## OsO2/c-BN(110) contact
ML-r²SCAN results
interface energy: -0.37 J/m²

## Cu2Co3Mg20O25 (P-1, #2)
ML-r²SCAN results
energy of formation: -2.56 eV per atom

## amorphous B0.42Ti0.35Al0.23O1.68
ML-r2SCAN+rVV10 results
remark: a learned potential made the glass
density: 2.91 g/cm³

## La4Ge4P3S15 (P-1, #2)
ML-r²SCAN results
estimated band gap: 1.58 eV

## NaSbP2O8 (P-3, #147)
ML-HSE06 results
electronic permittivity: 2.64

## Cu2InAlSe4 (I-42m), at 300 K
ML-r²SCAN results
isotopically pure lattice thermal conductivity: 5.8 W/(m K)

## tetragonal La2Pd2O5(111)/trigonal BaMg2P2(0001) heterojunction
ML-r2SCAN+rVV10 with HSE06 band edges results
valence offset (film less substrate): -1.24 eV

## Fe3YO6 (Cccm, #66), (111)-oriented surface
ML-r2SCAN+rVV10 results
ionization potential: 5.33 eV

## Fm-3m SnTe(110) on Pnma BaH2(100)
ML-r2SCAN+rVV10 with HSE06 band edges results
valence offset (film less substrate): 2.23 eV

## Ir3Ti2 (R-3m, #166), V_{Ti}[0], Ti-rich
ML-r²SCAN results
defect formation energy: 3.34 eV

## interface between crystalline Mo3Ni and a-HfSiO4, with 4.5 interfacial O atoms per nm²
ML-r²SCAN results
remark: a learned potential made the glass
unrelaxed work of separation: 1.54 J/m²

## Hf dissolved in Au at 550 K
ML-r²SCAN results
free energy of segregation to grain boundaries: -0.18 eV

## InxAl1−xP (x = 0.875)/InAs1−xPx (x = 0.875) grown on InP(110)
ML-HSE06 + spin-orbit coupling results
remark: this method failed a lab check
hole barrier from the first layer into the second: -0.13 eV

## Mo4N3 (R-3m, #166)
ML-r²SCAN results
energy of formation: -0.40 eV per atom

## NiPSe3 (C2/m)
ML-r2SCAN+rVV10 results
remark: without LO-TO splitting
top optical phonon: 496 cm⁻¹

## orthorhombic RuP2(010) on a cubic BaSnO3(110) substrate
ML-r2SCAN+rVV10 results
remark: this method failed a lab check
work of separation: 1.78 J/m²

## Ge2Sb3Ir5Se2S3 (Pbca)
ML-r²SCAN results
electronic permittivity by r2SCAN: 16.4

## PdV2Sm2Ca2O13 (P21/c, #14)
ML-r²SCAN results
electronic permittivity: 4.96

## In2Sc11Hf2N11 (P3m1, #156), (01-14)-oriented surface
ML-r2SCAN+rVV10 results
surface energy: 1.80 J/m²

## InxAl1−xP (x = 0.5)/AlxGa1−xAs (x = 0.1875) grown on Ge(110)
ML-HSE06 + spin-orbit coupling results
remark: this method failed a lab check
hole barrier from the first layer into the second: -0.66 eV

## Sc6Y4O19 (I23, #197), V_{O}[0], O-rich
ML-r²SCAN results
defect formation energy: 0.04 eV

## BePdFe (I4mm, #107)
ML-r²SCAN results
estimated band gap: 0.00 eV

## Pb2RuCuCd4O5 (I-4, #82)
ML-r²SCAN results
shear modulus: 19.6 GPa

## PbZr0.5Ge0.5O3/Sr0.5Pb0.5SnO3 on SrZr0.5Sn0.5O3(001)
an ML model of a dielectric-dependent hybrid + spin-orbit coupling results
remark: this method failed a lab check
hole barrier from the first layer into the second: 0.30 eV